At the ML-GW (G0W0 from r²SCAN) level, orthorhombic Al1 Co1 F4 H2 O2 [Imma, no. 74] shows a predicted band gap Eg of 4.38 eV.

According to ML-evGW0, rhombohedral Cd1 Mg1 S1 Se1 [R3m, no. 160] has a predicted band gap Eg of 3.01 eV.

At the ML-HSE06 level, orthorhombic Au1 Cd2 S4 Tl1 [P2221, no. 17] shows a predicted band gap Eg of 1.44 eV.

According to ML-HSE06, ZrMo6Se14I4Br2Cl6 [C2/m] has a predicted band gap Eg of 2.07 eV.

According to ML-HSE06, SrFe2I8 [C2/m] has a predicted band gap Eg of 2.18 eV.

According to ML-HSE06, orthorhombic Ni7 O16 Sc1 [Pnma, no. 62] has a predicted band gap Eg of 0.70 eV.

At the ML-HSE06 level, tetragonal F1 In2 N1 O1 [I4/m, no. 87] shows a predicted band gap Eg of 1.94 eV.

At the ML-HSE06 level, orthorhombic K1 N1 O3 [Pnma, no. 62] shows a predicted band gap Eg of 5.28 eV.